The numbers that follow are not calculations or measurements: all are machine-learned estimates of what the specified method would give. Some random noise has been added.

If you need the pair binding energy (energy released on pairing) for neutral pair from neutral constituents for the complex formed by silver at the zinc position and nickel in an interstitial position in zincblende ZnS (No. 216), estimated HSE06 gives 3.1 eV.
Estimated binding energy E_b (neutral defects, positive = bound) for Ag on Sc's site next to Ru on Sc's site in cubic Sc2O3 (Ia-3) (estimated HSE06): about 0.94 eV.
The binding energy (positive if they attract) (between neutral defects) for interstitial Li next to interstitial Pd in rutile SnO2 (P42/mnm), according to estimated HSE06, is 0.9 eV.
System: the Ga<sub>Zr</sub>–V<sub>O</sub> pair in hafnium zirconate (HfZrO<sub>4</sub>) (#7, atomically ordered alloy); functional: estimated HSE06; binding energy (positive if they attract) (between neutral defects): 3.6 eV.
With the estimated HSE06 functional, the binding energy (positive if they attract) (between neutral defects) for a vacancy of Ti next to interstitial Li in anatase TiO2 (I41/amd) works out to 4.48 eV.
In the estimated HSE06 description of a defect pair of titanium substituting for zinc and silicon substituting for zinc in zinc-blende ZnTe, the association energy (energy released on pairing) for neutral defects is 0.8 eV.
The entry for a pair of adjacent defects in single-layer WS2 comprising P occupying one S site and Se on the S sublattice records the estimated HSE06 binding energy (cost of moving the two defects far apart, all species neutral) as about 1.0 eV.
For the binding energy of the complex (neutral defects, positive means attraction) for Ni on Ge's site next to interstitial W in alpha-quartz GeO2 (P3121), the estimated HSE06 value is 7.0 eV.
The estimated HSE06 data give the complex binding energy (neutral defects, positive = bound) for Y on Si's site next to interstitial Sc in α-quartz SiO2 (P3221) as about 7.84 eV.
Property: complex binding energy for neutral pair from neutral constituents (positive if bound); system: the complex formed by an Al interstitial and a Mn interstitial (Al<sub>i</sub>–Mn<sub>i</sub>) in C-type scandium(III) oxide; estimated HSE06 value: 0.28 eV.
